These calculated values have been blurred a little, so none is exact.

Going by approximate r2SCAN, the 3D migration barrier for N migration by the interstitial mechanism in TiC (Fm-3m, rock-salt) should be about 2.49 eV.
Estimated association energy for neutral defects (positive = bound) for Al on Si's site next to F on O's site in Si2N2O (Cmc21) (remark: the host may rearrange around F_O(0)) (approximate HSE06): 5.03 eV.
With the approximate r2SCAN (VASP, unrelaxed) functional, the segregation energy E$_{seg}$ from the bulk for a-Ti$_{0.50}$Si$_{0.50}$/Si interface model 14 with B_Si in plane 2 (site 1, 4 Si in the first shell) works out to -0.74 eV.
With approximate HSE06 with spin–orbit coupling, the ΔΦ$_{Bn}$ for an amorphous Y$_{0.33}$Si$_{0.67}$ contact on Si (sample 4) with P in place of the Si atom at site 3 in the film (adjacent to 3 Y and 3 Si) is about 0.05 eV.
Applied to a substitutional N impurity at the O site (N$_{O}$) in hexagonal La$_2$O$_3$ (P-3m1) (remark: the host may rearrange around N_O(+2); N_O(+3) may not be converged), approximate r2SCAN gives the metastable triple donor level (3+/2+) above E$_v$ as about 0.89 eV.
The approximate r2SCAN functional places the energy to transfer the dopant from the Si$_{0.75}$Ge$_{0.25}$ interior to the interface for Pb in place of Ge or Si at the interface of Si0.75Ge0.25 on Si(001) (1.69×10¹⁴ per cm²) (remark: the alloy is an ordered stand-in) at about -0.05 eV.
Question: For the amorphous ZrO$_2$–crystalline Ta$_3$MoN$_4$ interface, interfacial oxygen 4.5 nm⁻² (remark: a learned potential made the glass), what is the ideal work of separation with unrelaxed surfaces in approximate r2SCAN? Answer: about 4.8 J/m2.
Within approximate r2SCAN (Ansatz, on VASP's structure), the segregation energy E$_{seg}$ from the bulk for a-Ni$_{0.50}$Si$_{0.50}$/Si interface model 4 with Se_Si in plane 2 (site 2, 4 Si in the first shell) comes to -1.48 eV.
Approximate r2SCAN puts the minimum segregation energy for bismuth in nickel at 550 K at about -1.48 eV.
In approximate r2SCAN+rVV10 with HSE06 band edges, the E$_F$ − E$_v$ at the interface associated with SiC$_2$N$_4$(111) contacted by ZrIr$_3$(111) (remark: this method failed a lab check: a barrier's change between two metals on one substrate) is 3.02 eV.
The approximate r2SCAN+rVV10 with HSE06 band edges functional places the CBM of the top layer relative to the bottom layer for the 2D heterostructure PtS$_2$/Mo$_{0.75}$W$_{0.25}$S$_2$ at about -0.11 eV.
